Estimated by a model fitted to DFT

estimated r2SCAN+rVV10 gives a rhombohedral Ni3S2 (10-11)/cubic MgSe (100) stack (remark: this method failed a lab check: work of separation) a work of separation of 1 J/m².

estimated r2SCAN+rVV10 gives a cubic Fe3Al (100)/tetragonal TaO2 (100) stack a work of separation of 2 J/m².

estimated r2SCAN+rVV10 gives P-3m1 Mg3Sb2(10-11) on Fm-3m KCl(100) a work of separation of 0.4 J/m².

estimated r2SCAN+rVV10 predicts that an orthorhombic Ir2Si (001)/tetragonal CuAu (110) stack has a work of separation of 3 J/m².

estimated r2SCAN+rVV10 gives a film of Zn (0001) on HfSiO4 (101) (remark: this method failed a lab check: a work of adhesion's change between two substrates) a work of separation of 0.9 J/m².

estimated r2SCAN+rVV10 gives a rhombohedral Ni3Se2 (01-12)/tetragonal FeNi (001) stack a work of separation of 2.8 J/m².

estimated r2SCAN+rVV10 gives I4/m Nb5Se4(100) on I41md TaAs(001) a work of separation of 2 J/m².

estimated r2SCAN+rVV10 gives a cubic Ti3AlC (111)/cubic ThRh3 (111) stack a work of separation of 4.9 J/m².

estimated r2SCAN+rVV10 gives a cubic Co2MnGe (110)/orthorhombic NiGe (101) stack a work of separation of 3.3 J/m².

estimated r2SCAN+rVV10 predicts that a film of Fe (110) on TiB (101) (remark: this method has passed no lab check, and failed one on pairs that react) has a work of separation of 4.4 J/m².

estimated r2SCAN+rVV10 gives P63mc MoN(10-10) on P4/nmm ThOTe(001) (remark: this method failed a lab check: work of separation) a work of separation of 0.7 J/m².

estimated r2SCAN+rVV10 predicts that a cubic ScRh3 (100)/hexagonal Os (10-10) stack has a work of separation of 5.6 J/m².

estimated r2SCAN+rVV10 gives a cubic ScPt (110)/trigonal Tm2O2S (0001) stack (remark: this method failed a lab check: work of separation) a work of separation of 2.1 J/m².

estimated r2SCAN+rVV10 gives a cubic ZrIr3 (111)/cubic CeO2 (110) stack (remark: this method failed a lab check: work of separation) a work of separation of 1.8 J/m².

estimated r2SCAN+rVV10 predicts that an orthorhombic ThSe2 (101)/cubic BaS (100) stack has a work of separation of 0.3 J/m².

estimated r2SCAN+rVV10 predicts that a cubic NbN (100)/cubic YPtSb (100) stack (remark: this method failed a lab check: work of separation) has a work of separation of 1.3 J/m².

estimated r2SCAN+rVV10 gives a tetragonal AgIn5Se8 (001)/cubic GeTe (100) stack a work of separation of 0.4 J/m².

estimated r2SCAN+rVV10 predicts that P63/mmc Cr2AlC(0001) on Pm-3m TbHg(111) has a work of separation of 3.3 J/m².

estimated r2SCAN+rVV10 predicts that a cubic TbZn (100)/cubic BaO (100) stack (remark: this method failed a lab check: work of separation) has a work of separation of 1.2 J/m².

estimated r2SCAN+rVV10 gives a rhombohedral GaF3 (10-14)/cubic AgBr (110) stack a work of separation of 0.5 J/m².

estimated r2SCAN+rVV10 predicts that a cubic TmMg (100)/hexagonal BaAg5 (11-21) stack has a work of separation of 2.2 J/m².

estimated r2SCAN+rVV10 gives a cubic TiRe (110)/tetragonal HfSiO4 (110) stack (remark: this method failed a lab check: work of separation) a work of separation of 1.8 J/m².

estimated r2SCAN+rVV10 predicts that a cubic BaNbO3 (100)/tetragonal Cu2ZnGeTe4 (001) stack (remark: this method failed a lab check: work of separation) has a work of separation of 1.6 J/m².

estimated r2SCAN+rVV10 gives P-3m1 Ti2O(0001) on P6/mmm TaB2(10-11) a work of separation of 4.7 J/m².

estimated r2SCAN+rVV10 gives a film of Re (0001) on Zr-terminated SrZrO3 (010) (remark: this method failed a lab check: a work of adhesion's change between two substrates) a work of separation of 1.6 J/m².

estimated r2SCAN+rVV10 predicts that a cubic V3Sn (110)/tetragonal Gd2BiO2 (101) stack has a work of separation of 3.1 J/m².

estimated r2SCAN+rVV10 predicts that an orthorhombic LaScO3 (001)/orthorhombic Ag2SeO4 (011) stack has a work of separation of 1.5 J/m².

estimated r2SCAN+rVV10 gives a cubic HfRu (100)/hexagonal Tc (0001) stack a work of separation of 4.7 J/m².

estimated r2SCAN+rVV10 gives a tetragonal Mo5Si3 (101)/rhombohedral AlF3 (0001) stack (remark: this method failed a lab check: work of separation) a work of separation of 0.7 J/m².

estimated r2SCAN+rVV10 predicts that an orthorhombic YF3 (010)/monoclinic BiVO4 (11-1) stack has a work of separation of 0.3 J/m².

estimated r2SCAN+rVV10 predicts that P63/mmc Hf(10-10) on C2/c GdNbO4(010) (remark: this method failed a lab check: work of separation) has a work of separation of 2.3 J/m².

estimated r2SCAN+rVV10 gives a tetragonal ZrSiSe (001)/tetragonal TiAl (110) stack a work of separation of 1.3 J/m².